| Crystal | Space group | Method | Result |
|---|---|---|---|
| Hf2ZnAl3 | R-3m, No. 166 | ML-r2SCAN | elastic constant (C33) 267 GPa |
| Ti3IrCu2Al3 | P-62m | ML-r2SCAN | transverse sound speed 3.21 km/s |
| CaMoF5 | C2/c, No. 15 | ML-r²SCAN+U | lead of parallel spins over the best other order -2 meV per magnetic atom |
| Ti2Ni3Pd3 | Pmmm, No. 47 | ML-r2SCAN | log moment slope with log volume 6.04 |
| TaTi8Nb6V6Mo2 | Amm2, No. 38 | ML-r2SCAN | elastic constant (C33) 206 GPa |
| Li8Al2AgSbPd3 | P4mm, No. 99 | ML-r2SCAN | plasmonic quality −ε1/ε2 at 633 nm 1.43 |
| La2YAgSb3Te7 | P2/m, No. 10 | ML-r²SCAN+rVV10 | interband ε2 (1.5 eV) 13.0 |
| Ra3Se2O | P-3m1, No. 164 | ML-r²SCAN+rVV10 | vibrational free energy (1000 K) -533 meV/atom |